- I4/mmm Sr4P2O(001) with an I41/amd ZrSiO4(100) overlayer: ML-r²SCAN+rVV10 (remark: this method failed a lab check) W_sep 0.96 J/m²
- amorphous Al61Cu39 oxide: ML-r2SCAN (remark: a learned potential made the glass) static dielectric constant ε0 10.0
- MnFe6Co (space group R-3m), (10-10) surface: ML-r2SCAN surface energy per unit area 2.53 J/m²
- InAlN2 (space group Pna21, #33), silicon substitutional on aluminum: ML-HSE06 (remark: further charges may be stable) charge-state transition level (+1/0) referenced to the VBM 2.74 eV
- CuIn3P2Te2 (space group P-4m2), Mg on Cu's site: ML-HSE06 (remark: further charges may be stable) charge-state transition level (+1/0) referenced to the VBM 0.80 eV
- Cmcm FeAl6(100) contact to F-43m GaN(110): ML-r²SCAN+rVV10 with HSE06 band edges (remark: this method failed a lab check) electron barrier height 0.70 eV
- BiSn4PTe4 (space group I4/m, #87): ML-r2SCAN predicted energy band gap 0.00 eV
- ZrTaRu2 (space group Fm-3m), (110) surface: ML-r²SCAN+rVV10 WF 4.38 eV